Values estimated by a neural network for known or invented materials (not first-principles results)

Within ML-r2SCAN+rVV10, amorphous Sb13Si6Se47Te34 (remark: a learned potential made the glass) is found to have a Young's modulus of 17.2 GPa.
Within ML-r²SCAN, the (001) surface of H5C6N2O2F (I4/mmm) is found to have a surface energy of 0.09 J/m².
monolayer WSe2 on RhTe2 was studied in ML-r2SCAN+rVV10 with HSE06 band edges (remark: this method failed a lab check), where its electron barrier equals 1.26 eV.
Within ML-HSE06, Rb$_2$BaTe$_2$O$_6$ (P2$_1$/c, #14) is found to have a predicted band gap of 4.76 eV.
the Al$_{0.0625}$Ga$_{0.9375}$As$_{0.5}$Sb$_{0.5}$–InP heterointerface, pseudomorphic on InP(001) was studied in ML-HSE06 with spin–orbit coupling (remark: this method failed a lab check), where its hole barrier from the first layer into the second equals 0.79 eV.
Within ML-r²SCAN, the (100) facet of CaCN$_2$ (Pnma, #62) (from the bulk band edges) is found to have an ionization potential of 5.28 eV.
Within ML-HSE06, RuSbAs (Pmn21) is found to have a predicted band gap of 0.71 eV.
Within ML-r²SCAN, Ni$_4$CdCa$_3$Pb$_3$O$_{15}$ (R3, #146) is found to have a formation energy of -1.58 eV per atom.
Within ML-r²SCAN, YbSi$_2$Mo$_2$O$_8$ (Pm$\bar{3}$m, #221) is found to have a shear modulus of 82 GPa.
Within ML-HSE06, $\mathrm{V_{Sr}}$ in Rb$_2$SrSe$_2$O$_6$ (R$\bar{3}$m, #166) (remark: further charges may be stable) is found to have a transition level above valence band (0/-1) of 1.06 eV.
Within ML-r²SCAN, the (103) surface of Ra2Cu2CoO2S2 (I4/mmm) (from the bulk band edges) is found to have an ionization potential of 3.50 eV.
La (111) in contact with GaPO$_4$ (01$\bar{1}$2) (berlinite type) was studied in ML-r2SCAN+rVV10 with HSE06 band edges, where its electron barrier equals 1.79 eV.